Q: What does ML-r2SCAN give for ZnAl<sub>2</sub>S<sub>4</sub>(121) surface (space group I-4)?
A: The ionization energy is 6.46 eV.

Q: What does ML-r2SCAN give for Ga<sub>5</sub>Si<sub>2</sub>Ni<sub>10</sub>Ge<sub>3</sub>(1-10) surface (space group P1)?
A: The adsorption energy of H by r2SCAN is -0.50 eV.